Machine-learning estimates, not calculations

According to ML-predicted r²SCAN+rVV10, Li(110) on Ti2N(110) (anti-rutile structure) (remark: this method has passed no lab check, and failed one on pairs that react) has an interface separation energy of 1.9 J/m2.
At the ML-predicted r²SCAN+rVV10 level, a film of ScPd₃ (100) on lanthanum monoselenide (100) shows a work of separation per unit area of 2.4 J/m2.
At the ML-predicted r²SCAN+rVV10 level, a film of hexagonal molybdenum disulfide (0001) on MgPdF₆ (011̄2) shows a work of separation per unit area of 0.3 J/m2.
According to ML-predicted r²SCAN+rVV10, a film of hafnium (101̄0) on SrCaGe (001) (remark: this method failed a lab check: work of separation) has a work of separation per unit area of 1.7 J/m2.
At the ML-predicted r²SCAN+rVV10 level, a film of LiPd (101̄1) on SrSi₆N₈ (100) (remark: this method failed a lab check: work of separation) shows a work of separation per unit area of 2.4 J/m2.
According to ML-predicted r²SCAN+rVV10, Fm-3m Ir(111) on Immm K2PtS2(001) (remark: this method failed a lab check: work of separation) has a work of separation per unit area of 0.7 J/m2.
According to ML-predicted r²SCAN+rVV10, a film of SmRh (110) on VIr₃ (100) has a work of separation per unit area of 4.3 J/m2.
According to ML-predicted r²SCAN+rVV10, a film of tin(IV) fluoride (001) on barium chloride (100) has a work of separation per unit area of 0.2 J/m2.
According to ML-predicted r²SCAN+rVV10, a film of Ti₃InN (100) on TbHg (110) has a work of separation per unit area of 2.7 J/m2.
According to ML-predicted r²SCAN+rVV10, Fm-3m Al(111) on Fd-3m YNi2(110) has a work of separation per unit area of 3.6 J/m2.
According to ML-predicted r²SCAN+rVV10, a film of arsenic (0001) on Ba₃P₂O₈ (0001) (remark: this method failed a lab check: work of separation) has a work of separation per unit area of 0.3 J/m2.
According to ML-predicted r²SCAN+rVV10, a film of dysprosium dihydride (111) on HgIn (011̄2) has a work of separation per unit area of 1.5 J/m2.
At the ML-predicted r²SCAN+rVV10 level, a film of rhombohedral barium titanate (112̄0) on calcium zirconate (010) shows a work of separation per unit area of 1.4 J/m2.
According to ML-predicted r²SCAN+rVV10, Pm-3m HoTl(100) on P21/c TaON(100) (remark: this method failed a lab check: work of separation) has a work of separation per unit area of 3.1 J/m2.
At the ML-predicted r²SCAN+rVV10 level, a film of cubic germanium telluride (110) on zinc aluminum telluride (100) shows a work of separation per unit area of 0.3 J/m2.
According to ML-predicted r²SCAN+rVV10, a film of AuZn (110) on NdMg₂ (100) has a work of separation per unit area of 2.4 J/m2.
According to ML-predicted r²SCAN+rVV10, a film of dimolybdenum nitride (101) on tin selenide (100) [Pnma] (remark: this method failed a lab check: work of separation) has a work of separation per unit area of 2.6 J/m2.
At the ML-predicted r²SCAN+rVV10 level, a film of tantalum dioxide (110) on chromium (110) shows a work of separation per unit area of 2.6 J/m2.
At the ML-predicted r²SCAN+rVV10 level, a film of Nb₃B₄ (001) on KHgF₃ (100) (remark: this method failed a lab check: work of separation) shows a work of separation per unit area of 4.2 J/m2.
At the ML-predicted r²SCAN+rVV10 level, Fm-3m YB12(110) on R-3 BiI3(01-12) (remark: this method failed a lab check: work of separation) shows a work of separation per unit area of 1.2 J/m2.
According to ML-predicted r²SCAN+rVV10, Rh(001) on HfSiO4(101) (zircon structure) (remark: this method failed a lab check: a work of adhesion's change between two substrates) has an interface separation energy of 1.8 J/m2.
According to ML-predicted r²SCAN+rVV10, a film of chromium monoboride (010) on cubic cadmium sulfide (100) (remark: this method failed a lab check: work of separation) has a work of separation per unit area of 2.3 J/m2.
At the ML-predicted r²SCAN+rVV10 level, a film of LiPd (101̄0) on tricalcium tungstate (010) (remark: this method failed a lab check: work of separation) shows a work of separation per unit area of 1.5 J/m2.
At the ML-predicted r²SCAN+rVV10 level, P4/mmm NbRu(101) on P4/mbm Nb3Si2(110) shows a work of separation per unit area of 4.5 J/m2.